Estimates for ideal, clean interfaces

| Crystal | Functional | Remark | Work of separation [J/m²] |
|---|---|---|---|
| Fddd Ag2SeO4(001) on P-3m1 BaMg2P2(0001) | estimated r2SCAN+rVV10 | - | 1.28 |
| Cmcm HfGe2(001) on P4/mmm TaRu(111) | estimated r2SCAN+rVV10 | - | 3.73 |
| VNi₃(112) deposited on PbS(111) | estimated r2SCAN+rVV10 | this method failed a lab check: work of separation | 1.1 |
| Nb(110)/NaTaO₃(010) (orthorhombic perovskite structure) | estimated r2SCAN+rVV10 | this method failed a lab check: a work of adhesion's change between two substrates | 1.07 |
| Fd-3m LaRh2(111) on Fd-3m TiW(111) [bcc (111)] | estimated r2SCAN+rVV10 | - | 3.88 |
| R-3m HgIn(10-14) on Fd-3m LaRh2(111) | estimated r2SCAN+rVV10 | - | 2.45 |
| Cmcm YSi(001) on R3m NiS(11-20) | estimated r2SCAN+rVV10 | - | 2.48 |
| Fm-3m Al(110) on Cmcm VB(010) | estimated r2SCAN+rVV10 | - | 4.03 |
| Fd-3m LiZn(110) on Pm-3m TiRu(111) | estimated r2SCAN+rVV10 | - | 3.1 |
| CaMg₂As₂(101̄1) deposited on Cu₂CdSiSe₄(010) | estimated r2SCAN+rVV10 | - | 0.51 |
| Pm-3m Ti3InN(110) on I-42d ZnSnAs2(110) | estimated r2SCAN+rVV10 | this method failed a lab check: work of separation | 3.09 |
| V₃B₄(112) deposited on Na₂Se(111) | estimated r2SCAN+rVV10 | this method failed a lab check: work of separation | 0.64 |
| Nb₂GaC(0001) deposited on Mg₃Sb₂(0001) | estimated r2SCAN+rVV10 | this method failed a lab check: work of separation | 2.43 |
| WC(101̄0) deposited on BAs(110) | estimated r2SCAN+rVV10 | this method failed a lab check: work of separation | 2.51 |
| Ni₃P(100) deposited on Y₅Si₃(101̄0) | estimated r2SCAN+rVV10 | - | 3.68 |
| I4/m Ba2CaWO6(001) on R-3m CuRhO2(10-11) | estimated r2SCAN+rVV10 | - | 1.15 |